Surrogate-model predictions

- o-hafnia (Pca2<sub>1</sub>, #29), Zr-Li pair (Zr<sub>Hf</sub>–Li<sub>Hf</sub>): estimated hybrid DFT (HSE06) (remark: shallow levels aren't counted) (-/3-) CTL above the VBM 1.66 eV
- 4H-silicon carbide, Sn-B pair (Sn<sub>C</sub>–B<sub>Si</sub>): ML-estimated hybrid DFT (HSE06) (remark: shallow levels aren't counted) acceptor ionization energy (0/-) 1.56 eV
- HZO (Pc, #7), Zr-Sr pair (Zr<sub>i</sub>–Sr<sub>Hf</sub>), ordered arrangement of the alloy atoms: estimated hybrid DFT (HSE06) (remark: shallow levels aren't counted) (2-/3-) CTL above the VBM 5.25 eV